Within ML-r2SCAN meta-GGA, MnZn₄Pd₂Pt₃Au [P-62m, no. 189] is found to have an E(lowest non-FM order) − E(FM) of -11 meV per magnetic atom.
KSrY₇Ti₆O₂₄ [P2₁/m, no. 11] was studied in ML-r2SCAN shifted to the HSE06 gap, where its predicted absorption onset relative to the band gap equals 0.380 eV.
AcPtSbO₆ [P312, no. 149] was studied in ML-HSE06 hybrid DFT, where its optical reflectivity at photon energies below Eg equals 0.114.
Within ML-r2SCAN with HSE06 band edges, CoSn2 on 4H-SiC(0001) (remark: this method failed a lab check) is found to have a ΦBp of 1.87 eV.
YbMgPb [P-62m, no. 189] was studied in ML-r2SCAN meta-GGA, where its bulk modulus (K) equals 42 GPa.
Within ML-r2SCAN+rVV10 shifted to the HSE06 gap, Sc7FeTe3Se8 [C2/m] is found to have a Δn(λ → ∞) of 0.210.
K3CuRuO5 [P-1] was studied in ML-r2SCAN meta-GGA, where its electron DOS effective mass equals 13.8 m_e.
Mg2AlBi [P21/m] was studied in ML-r2SCAN meta-GGA, where its Im ε_inter at ħω = 0.75 eV equals 20.5.
NbVNiPt [Pmmm] was studied in ML-r2SCAN meta-GGA, where its formation energy with SOC equals -0.41 eV per atom.
Within ML-r2SCAN meta-GGA, Sr₃Co₂Cu₂P₄ [P-3m1, no. 164] is found to have an ε1 at 633 nm of 4.1.
Within ML-r2SCAN meta-GGA, Zr8Co4Mo8IrRu [P-1] is found to have a C44 of 62.5 GPa.
Ag₂LuAlO₄ [C2, no. 5] was studied in ML-r2SCAN + SOC, where its spin-splitting coefficient αCB equals 0.0707 eV Å.
Within ML-r2SCAN+rVV10, C₁₅H₁₃BrO₃Se [P2₁, no. 4] is found to have a hole density-of-states effective mass of 8.3 m_e.
Within ML-r2SCAN + SOC, C₆H₄N₃I [P-1, no. 2] is found to have a CB spin splitting of 0.0 meV.
GeSeS [Ima2, no. 46] (at 300 K) was studied in ML-r2SCAN+rVV10, where its percentage contribution of tunneling to thermal conductivity equals 2.7.
Within ML-HSE06 hybrid DFT, AgKAu₂Se₂ [Amm2, no. 38] is found to have a predicted band gap including spin-orbit coupling of 1.97 eV.
VFeSb [C2/m] was studied in ML-r2SCAN meta-GGA, where its vib. free energy (200 K) equals 11.0 meV per atom.
Within ML-r2SCAN meta-GGA, Y₃Pt₈Zn [R3m, no. 160] is found to have a bandwidth of hyperbolic dispersion of 0.000 eV.
La₃Sc₃In₄Ru₂ [P-3m1, no. 164] was studied in ML-r2SCAN meta-GGA, where its magnetization M equals 0.000 μB per atom.
Fe₂ZnP [Cmcm, no. 63] was studied in ML-r2SCAN meta-GGA, where its lowest plasma frequency ωp equals 2.04 eV.
a-P₅₀N₂₅H₂₅ (ρ = 2.542 g/cm³) was studied in ML-r2SCAN+rVV10 (remark: a learned potential made the glass), where its avg. bond length equals 1.921 Å.
Within ML-r2SCAN meta-GGA, BaSr₂Y₆S₁₂ [P-6, no. 174] is found to have a refractive index of 2.40.
Within ML-r2SCAN meta-GGA, PtAuInBi [P-6m2, no. 187] is found to have a C13 of 74 GPa.
C10H13NO3 [P-1] was studied in ML-r2SCAN+rVV10, where its energy separation between the two highest valence bands equals 0.098 eV.